Machine-learning estimates, not calculations

Crystal & Symmetry & Case & Functional & Result \\
\hline
α-quartz GeO2 & P3121 & diffusion of O-site C via O vacancies, doubly negative & estimated HSE06 & migration barrier 3.57 eV \\
α-Al2O3 & R-3c & Si on O's site next to Zn on Al's site & estimated HSE06 & association energy (positive = bound) for (Si_O-Zn_Al)^{-} formed from Si_O^{0} + Zn_Al^{-} 0.48 eV \\
polar orthorhombic HfO2 & Pca21 & In-Sr pair (In_Hf–Sr_Hf) & ML-predicted HSE06 & association energy (positive = bound) for neutral pair from neutral constituents 0.68 eV \\
diamond (C) & - & Cr-F pair (Cr_i–F_i) & ML-estimated HSE06 & association energy (positive = bound) for neutral pair from neutral constituents 6.05 eV \\